Q: What does ML-r²SCAN+U give for CaCo$_2$O$_4$ in P2$_1$/m, #11 (temperature: 300 K)?
A: The lattice thermal conductivity along the c axis is 19.6 W m-1 K-1.

Task: estimate the ML-DFT (r2SCAN) result for NaHgAsO$_4$ in Cmcm, #63 (temperature: 300 K).
Answer: lattice thermal conductivity along the c axis 3.25 W m-1 K-1

Task: estimate the ML-DFT (r2SCAN) result for MgCdSi$_2$As$_4$ in I-4, #82 (temperature: 300 K).
Answer: lattice thermal conductivity along the c axis 9.7 W m-1 K-1

Task: estimate the ML-DFT (r2SCAN) result for LaTmO4 in I41/a (at 300 K).
Answer: lattice thermal conductivity along the c axis 4.4 W m-1 K-1

Q: What does ML-r²SCAN+rVV10 give for WSeS in Pc (at 300 K)?
A: The lattice thermal conductivity along the c axis is 3.6 W m-1 K-1.

Q: What does ML-r²SCAN+rVV10 give for CsKCu$_2$TeS in Pmmn, #59 (temperature: 300 K)?
A: The lattice thermal conductivity along the c axis is 0.46 W m-1 K-1.

Q: What does ML-r²SCAN+U give for CoB2O4 in C2/c (at 300 K)?
A: The lattice thermal conductivity along the c axis is 19.1 W m-1 K-1.

Q: What does ML-DFT (r2SCAN) give for Mg$_2$HgF$_6$ in P4$_2$/mnm, #136 (temperature: 300 K)?
A: The lattice thermal conductivity along the c axis is 4.3 W m-1 K-1.

Task: estimate the ML-DFT (r2SCAN) result for K2Co3S4 in Ibam (at 300 K).
Answer: lattice thermal conductivity along the c axis 1.24 W m-1 K-1

Q: What does ML-DFT (r2SCAN) give for zinc selenite in Pnma, #62 (temperature: 300 K)?
A: The lattice thermal conductivity along the c axis is 1.95 W m-1 K-1.

Q: What does ML-DFT (r2SCAN) give for Ag$_2$MnSiTe$_2$S$_2$ in Fmm2, #42 (temperature: 300 K)?
A: The lattice thermal conductivity along the c axis is 0.43 W m-1 K-1.

Task: estimate the ML-DFT (r2SCAN) result for Zn$_2$Si$_5$N$_8$ in Cc, #9 (temperature: 300 K).
Answer: lattice thermal conductivity along the c axis 23.5 W m-1 K-1